Estimates from a network trained on simulations (not first-principles results)

1. TlTcSnO5F2 in P-1: ML-r2SCAN+rVV10 hole mass 2.7 m_e
2. AlSnO3 in P-31m: ML-r²SCAN hole mass 0.8 m_e
3. TiSnAs₂O₇ in C2/m, monoclinic: ML-r2SCAN+U hole mass 2.0 m_e
4. NiPt₃S₄ in P4₂/m, tetragonal: ML-r²SCAN hole mass 1.0 m_e
5. KSCN in Pnma: ML-r²SCAN hole mass 2.8 m_e
6. La₆Y₂Mg₃NiO₁₆ in P-1, triclinic: ML-r²SCAN hole mass 6 m_e
7. ZnV₃O(PO₄)₃ in P2₁/m, monoclinic: ML-r2SCAN+U hole mass 7 m_e
8. Sr₂SnGeO₆ in Fm-3m, cubic: ML-r²SCAN hole mass 1.9 m_e